Machine-learning estimates, not calculations

formula	case	theory	migration barrier [eV]
polar orthorhombic HfO2	interstitial Pd atom in the +2 charge state	ML-predicted r2SCAN	2.23